MgCrP2O7 in P21/c was studied in ML-r2SCAN+U, where its largest spin moment within a sphere equals 3.18 μB.